- amorphous Hf67Ba33 oxynitride with 50% N: ML-r²SCAN+rVV10 (remark: a learned potential made the glass) energy of formation -2.51 eV/atom
- S$_{22}$Sb$_{11}$Te$_{56}$W$_{11}$ glass: ML-r²SCAN+rVV10 (remark: a learned potential made the glass) energy of formation -0.09 eV/atom